This document contains no calculations or measurements, only machine-learned estimates of what each named method would give. Some random noise has been added.

If you need the relaxed interfacial work of separation for the interface between Ni(111) and baddeleyite-structured HfO<sub>2</sub>(001) containing 12.6 atoms/nm² of Mg (remark: this method failed a lab check: a work of adhesion's change between two substrates), ML-predicted r2SCAN+rVV10 gives 1.36 J m⁻².
The value we adopt for the ML-predicted r2SCAN segregation energy (best interface site versus semiconductor bulk, negative values favour pile-up) of P substituting for Si at the interface of Si(111) with an overlayer of Ru (hcp) (remark: an idealized interface) is -0.90 eV.
Modelling Pt(001) on IrO<sub>2</sub>(110) with 8.0e14 N atoms per square centimetre trapped beneath the film (remark: not checked against measurements) with ML-predicted r2SCAN, one finds that the impurity-modified work of separation is about 0.6 J m⁻².
Going by ML-predicted r2SCAN, the segregation energy (energy change on moving the dopant from inside the semiconductor to its most stable interface site) for the Sr<sub>5</sub>Ge<sub>3</sub>/SiGe(001) heterointerface hosting the W_i defect (remark: an idealized interface) should be -1.3 eV.
Within ML-predicted HSE06, the binding energy (positive if they attract) (between neutral defects) for the nitrogen-niobium pair (N(Si)–Nb(i)) in zinc blende Si0.5Ge0.5 (an ordered alloy) comes to 2.6 eV.
Modelling the interface between Cu(111) and HfSiO<sub>4</sub>(101) containing 8.0e14 atoms/cm² of S (remark: not checked against measurements) with ML-predicted r2SCAN, one finds that the relaxed work of separation (impurity left on the energetically preferred surface) is 0.4 J m⁻².
Using ML-predicted HSE06, we find that the Eb (neutral pair from neutral constituents, isolated defects minus complex) for the S_i-Mg_Ge associate in tetragonal GeO2 is 3.5 eV.
